Note: every value here is a machine-learned estimate of the named method's result; none was calculated or measured. Some random noise has been added.

For the binding energy (positive if they attract) (between neutral defects) for the Ru–Na complex (Ru_Ge–Na_i) in diamond-cubic Ge (Fd-3m, No. 227), the ML-estimated HSE06 hybrid DFT value is 1.22 eV.
Applied to manganese at an interstitial site in the interfacial region of W (bcc)/Si(110) (remark: an idealized interface), ML-estimated r2SCAN meta-GGA gives the interfacial dopant segregation energy as about -1.8 eV.
For the segregation energy (minimum dopant energy over interface sites minus its energy within the semiconductor) of substitutional arsenic on the Si site at the V₅Si₃/SiGe(110) interface (remark: an idealized interface), ML-estimated r2SCAN meta-GGA yields -0.91 eV.
Result for the Mo_i defect trapped by a vacancy whose nearest neighbours include three In in diamond-cubic Ge (Fd-3m) (remark: all defects neutral), ML-estimated HSE06 hybrid DFT level, incremental interstitial binding energy: 2.1 eV.
Modelling an interstitial chromium atom at the interface that Si(001) forms with NbPtSi (remark: an idealized interface) with ML-estimated r2SCAN meta-GGA, one finds that the dopant segregation energy is -1.9 eV.
In this work, the interfacial work of separation (both surfaces relaxed, impurity retained by the one that binds it more strongly) for Pt(111) bonded to PdCoO₂(011̄2) with an amount of boron equivalent to 0.47 ML in between (remark: this method has passed no lab check, and failed one on pairs that react) at the ML-estimated r²SCAN+rVV10 level is 2.6 J m⁻².
Note on the interface between Nb(110) and TiO2-terminated BaTiO₃(001) containing 1.00 ML of magnesium (remark: not checked against measurements): relaxed interfacial work of separation with ML-estimated r2SCAN meta-GGA is about 1.6 J m⁻².
ML-estimated r2SCAN meta-GGA puts the interface segregation energy (referenced to the dopant inside the semiconductor, negative if the best interface site attracts it) for phosphorus at a site normally held by Si at an interface site in the TaRh₃/Si(001) stack (remark: an idealized interface) at about -1.0 eV.
Modelling the (N_O + Cu_i) complex in ferroelectric orthorhombic HfO2 with ML-estimated HSE06 hybrid DFT, one finds that the E_bind (neutral pair from neutral constituents, energy cost of separating the pair) is 3.9 eV.
Using ML-estimated HSE06 hybrid DFT, we find that the Eb (neutral defects, isolated defects minus complex) for a defect pair of a missing gallium atom and manganese replacing gallium in beta-gallium oxide is 2.1 eV.
ML-estimated HSE06 hybrid DFT | the Bi-Ge pair (Bi_O–Ge_Si) in alpha-quartz O2Si | binding energy (positive if they attract) (between neutral defects) | about 0.12 eV
For interstitial Hf next to interstitial Mn in tetragonal SrTiO3 (I4/mcm), the ML-estimated HSE06 hybrid DFT binding energy (positive if they attract) (between neutral defects) is 0.8 eV.
